Surrogate-model predictions

{"formula": "monoclinic HfO2", "sg": "P21/c", "case": "N on O's site next to a vacancy of Hf", "xc": "surrogate DFT-HSE06", "remark": "shallow levels aren't counted", "triple acceptor level (−2/−3) above E_v [eV]": 3.12}
{"formula": "α-Al2O3", "sg": "R-3c, no. 167", "case": "Na–Cl defect pair (Na(Al)–Cl(O))", "xc": "ML-DFT-HSE06", "pairing energy for Cl(O)⁺¹ + Na(Al)⁻¹ -> (Cl(O)-Na(Al))⁰ (> 0 is attractive) [eV]": 1.46}
{"formula": "4H-SiC", "sg": "P63mc, no. 186", "case": "Co–O defect pair (Co(i)–O(C))", "xc": "estimated DFT-HSE06", "remark": "shallow levels aren't counted", "donor level (+1/0) below E_c [eV]": 0.54}
{"formula": "monoclinic ZrO2", "sg": "P21/c, no. 14", "case": "O–Lu defect pair (O(i)–Lu(Zr))", "xc": "surrogate DFT-HSE06", "pairing energy for neutral defects (> 0 is attractive) [eV]": 0.97}
{"formula": "C", "sg": "Fd-3m", "case": "Bi on C's site next to interstitial K", "xc": "ML-estimated DFT-HSE06", "pairing energy for E_F at the VBM (> 0 is attractive) [eV]": -0.88}
{"formula": "wurtzite GaN", "case": "C–Cd defect pair (C(i)–Cd(Ga))", "xc": "ML-predicted DFT-HSE06", "pairing energy for Cd(Ga)⁻¹ + C(i)⁺¹ -> (Cd(Ga)-C(i))⁰ (> 0 is attractive) [eV]": 0.98}
{"formula": "zinc-blende CdTe", "sg": "F-43m, no. 216", "case": "Na–Y defect pair (Na(i)–Y(Cd))", "xc": "estimated DFT-HSE06", "pairing energy for neutral defects (> 0 is attractive) [eV]": -0.27}
{"formula": "monoclinic ordered Hf0.5Zr0.5O2", "sg": "Pc, no. 7", "case": "Ga–Ag defect pair (Ga(Zr)–Ag(Hf)), an ordered alloy", "xc": "ML-estimated DFT-HSE06", "pairing energy for Ag(Hf)⁻² + Ga(Zr)⁻¹ -> (Ag(Hf)-Ga(Zr))⁻³ (> 0 is attractive) [eV]": 0.08}